Task: estimate the ML-HSE06 hybrid DFT result for non-crystalline Si$_{0.81}$Al$_{0.19}$O$_{1.91}$ (remark: a learned potential made the glass).
Answer: predicted bandgap with tail states 6.12 eV

Q: What does ML-r2SCAN+rVV10 give for Mg$_{2}$Cu$_{3}$Zn [P-3m1]?
A: The bulk elastic modulus is 97 GPa.

Q: What does ML-r2SCAN+rVV10 give for a Sb$_{2}$Te$_{3}$(0001)/SnO$_{2}$(100) junction (remark: this method failed a lab check)?
A: The work of separation is 0.32 J/m2.

Q: What does ML-r2SCAN with HSE06 band edges give for silicon at the nitrogen position (Si$_{\mathrm{N}}$) in gallium mononitride [P6$_{3}$mc] (remark: further charges may be stable)?
A: The ε(0/-1) − E$_{v}$ is 1.84 eV.

Q: What does ML-r2SCAN meta-GGA give for Ti$_{5}$Ru$_{4}$In [P4/mmm]?
A: The formation energy from the elements is -0.67 eV atom⁻¹.

Q: What does ML-r2SCAN+rVV10 give for Ga$_{2}$Si$_{3}$Ag$_{6}$GeTe$_{12}$ [I-42m] (T = 300 K)?
A: The k$_{L}$ (no isotope scattering) is 0.57 W m⁻¹ K⁻¹.

Task: estimate the ML model of a calculation of effective masses (r2SCAN on HSE06's structure, without spin-orbit coupling) result for Ba$_{4}$La$_{3}$In$_{2}$MoP$_{2}$N$_{13}$ [P1].
Answer: avg. m$_{h}$* 2.38 m_e

Task: estimate the ML-r2SCAN with HSE06 band edges result for GaN(000-1) covered by ErH2 (remark: this method failed a lab check; 4f levels left out).
Answer: electron injection barrier 0.31 eV

Task: estimate the ML-HSE06 hybrid DFT result for La on Hg's site in HgZnO2 [R-3m] (remark: further charges may be stable).
Answer: ε(+1/0) − E$_{v}$ 1.87 eV

Q: What does ML-r2SCAN meta-GGA give for amorphous Si70La28Y2 oxide (remark: a learned potential made the glass)?
A: The predicted bandgap with tail states is 4.54 eV.

Q: What does ML-r2SCAN meta-GGA give for LaGeBi$_{2}$ [Pmma]?
A: The predicted band gap is 0.00 eV.

Task: estimate the ML model of a dielectric-dependent hybrid+SOC result for the interface of BaSnO$_{3}$ with CaTiO$_{3}$ on a (001) BaHf$_{0.75}$Ti$_{0.25}$O$_{3}$ substrate (remark: this method failed a lab check).
Answer: valence band discontinuity ΔE$_{v}$ (positive if higher in the first layer) -0.72 eV

Task: estimate the ML-r2SCAN with HSE06's shift result for non-crystalline zirconium magnesium scandium oxynitride (Mg/(Zr+Mg+Sc) = 0.34, Sc/(Zr+Mg+Sc) = 0.06, N/(N+O) = 0.49) (remark: a learned potential made the glass; this method failed a lab check).
Answer: predicted optical band gap E$_{g}$ from the Tauc plot 3.17 eV

Task: estimate the ML-r2SCAN meta-GGA result for Y$_{2}$Se$_{2}$Te [Cmcm] (T = 300 K).
Answer: k$_{L}$ (no isotope scattering) 2.04 W m⁻¹ K⁻¹

Task: estimate the ML-r2SCAN meta-GGA result for Ni$_{2}$AlB$_{2}$ [Cmmm].
Answer: α$_{V}$/3 at room temperature 10.2 ppm/K

Task: estimate the ML-r2SCAN with HSE06 band edges result for phosphorus at the sulfur position (P$_{\mathrm{S}}$) in YMnAlB$_{3}$S$_{7}$ [Imma] (remark: further charges may be stable).
Answer: ε(0/-1) − E$_{v}$ 0.65 eV

Q: What does ML-r2SCAN meta-GGA give for PdPtSi [P-62m]?
A: The plasma frequency is 3.85 eV.

Task: estimate the ML-r2SCAN meta-GGA result for the indium–nickel anti-site defect pair in antiperovskite InNi$_{3}$C (charge: 0).
Answer: E$_{f}$ (close antisite pair) 2.65 eV

Q: What does ML-r2SCAN+rVV10 with HSE06 band edges give for a tellurium antisite on the cadmium site (Te$_{\mathrm{Cd}}$) in BeCdTe$_{2}$ [P3m1] (in the growth regime where the defect forms most readily) (remark: further charges may be stable)?
A: The defect formation energy at mid-gap is 1.47 eV.

Task: estimate the ML-r2SCAN+rVV10 result for a RhTe(10-10)/Sb$_{2}$S$_{3}$(100) junction (remark: this method failed a lab check).
Answer: work of separation 0.29 J/m2

Task: estimate the ML-r2SCAN meta-GGA result for La$_{6}$PdGe$_{2}$ [P-62m].
Answer: formation energy from the elements -0.65 eV atom⁻¹

Task: estimate the ML-r2SCAN+rVV10 result for P6/mmm VB2(10-11) on Fm-3m KI(110) (remark: this method failed a lab check).
Answer: work of separation 0.44 J/m2

Task: estimate the ML-r2SCAN meta-GGA result for Eu$_{2}$SmO$_{3}$ [P-3m1] (remark: 4f levels left out).
Answer: predicted band gap 0.00 eV

Task: estimate the ML-r2SCAN+rVV10 result for P42/mnm TiO2(110) on Pmc21 InGaN2(110) [wurtzite (10-10)], fit 2 (remark: this method failed a lab check).
Answer: work of separation 1.00 J/m2

Q: What does ML-r2SCAN+rVV10 give for a Cu$_{3}$NbSe$_{4}$(110)/Bi$_{2}$MgO$_{6}$(110) junction (remark: this method failed a lab check)?
A: The work of separation is 1.52 J/m2.

Task: estimate the ML-r2SCAN meta-GGA result for the (10-10) surface of Mn5Si3 [P63/mcm].
Answer: work function Φ 4.73 eV

Q: What does ML-r2SCAN+rVV10 with HSE06 band edges give for monolayer BiOI on Ga(010) (remark: this method failed a lab check)?
A: The electron injection barrier is -0.36 eV.

Task: estimate the ML-r2SCAN+rVV10 result for non-crystalline Sb$_{0.41}$Se$_{0.59}$ (remark: a learned potential made the glass).
Answer: formation energy per atom -0.18 eV atom⁻¹

Q: What does ML-r2SCAN+rVV10 give for non-crystalline silicon yttrium boron oxynitride (Y/(Si+Y+B) = 0.22, B/(Si+Y+B) = 0.15, N/(N+O) = 0.48) (remark: a learned potential made the glass)?
A: The Young's modulus E is 125 GPa.

Task: estimate the ML-r2SCAN+rVV10 result for amorphous La82B18 oxynitride with 41% N (remark: a learned potential made the glass).
Answer: Young's modulus E 69 GPa

Q: What does ML-r2SCAN meta-GGA give for LiUVO6 [P21/c]?
A: The m$_{h}$ is 5.6 m_e.

Q: What does ML-HSE06 hybrid DFT give for silicon at the arsenic position (Si$_{\mathrm{As}}$) in Y$_{6}$TaAsO$_{14}$ [P2$_{1}$/m] (remark: further charges may be stable)?
A: The ε(0/-1) − E$_{v}$ is 0.75 eV.